# Machine-learning estimates for possibly hypothetical materials

At the ML-r2SCAN+rVV10 level, Fm-3m ZrC(100) on P42/mmc PtO(101) (remark: this method failed a lab check) shows a work per unit area to separate the interface into two free surfaces of 2.36 J m-2.

At the ML-r2SCAN+rVV10 level, CuGaS2(101)/hexagonal Co(10-10) (remark: this method failed a lab check) shows a work per unit area to separate the interface into two free surfaces of 1.98 J m-2.

According to ML-r2SCAN+rVV10, BaSe3(101)/Li3As(10-10) (remark: this method failed a lab check) has a work per unit area to separate the interface into two free surfaces of 0.72 J m-2.

According to ML-r2SCAN+rVV10, Sr(0001)/CaF2(110) (remark: this method failed a lab check) has a work per unit area to separate the interface into two free surfaces of 0.59 J m-2.

At the ML-r2SCAN+rVV10 level, CaSO4(010)/MgO2H2(0001) (remark: this method failed a lab check) shows a work per unit area to separate the interface into two free surfaces of 0.36 J m-2.

At the ML-r2SCAN+rVV10 level, R-3m RbLaSe2(0001) on C2/m NbAs2(10-1) (remark: this method failed a lab check) shows a work per unit area to separate the interface into two free surfaces of 0.32 J m-2.

According to ML-r2SCAN+rVV10, MnGa(110)/TiO2(110) (P42/mnm) (remark: this method failed a lab check) has a work per unit area to separate the interface into two free surfaces of 1.09 J m-2.

At the ML-r2SCAN+rVV10 level, Ag(111)/ZnTe(110) (remark: this method failed a lab check) shows a work per unit area to separate the interface into two free surfaces of 0.81 J m-2.

According to ML-r2SCAN+rVV10, Pt(110)/YTaO4(010) (remark: this method failed a lab check) has a work per unit area to separate the interface into two free surfaces of 1.05 J m-2.

At the ML-r2SCAN+rVV10 level, Mg3Sb2(0001)/ZnTe(100) (remark: this method failed a lab check) shows a work per unit area to separate the interface into two free surfaces of 0.81 J m-2.

According to ML-r2SCAN+rVV10, P-4m2 InGaSb2(001) [zincblende (100)] on Pmc21 InGaN2(110) [wurtzite (10-10)] (remark: this method failed a lab check) has a work per unit area to separate the interface into two free surfaces of 1.42 J m-2.

At the ML-r2SCAN+rVV10 level, GeS(100)/RbNdS2(0001) (remark: this method failed a lab check) shows a work per unit area to separate the interface into two free surfaces of 0.20 J m-2.

At the ML-r2SCAN+rVV10 level, TiW(111) [bcc (111)]/Al5C3N(0001) (remark: this method failed a lab check) shows a work per unit area to separate the interface into two free surfaces of 2.46 J m-2.

At the ML-r2SCAN+rVV10 level, PrScO3(001)/InP(110) (remark: this method failed a lab check) shows a work per unit area to separate the interface into two free surfaces of 1.30 J m-2.

According to ML-r2SCAN+rVV10, β-W(110)/hexagonal GaN(11-20) (remark: this method failed a lab check) has a work per unit area to separate the interface into two free surfaces of 3.39 J m-2.

At the ML-r2SCAN+rVV10 level, Co2FeAl(110)/SrCl2(110) (remark: this method failed a lab check) shows a work per unit area to separate the interface into two free surfaces of 0.57 J m-2.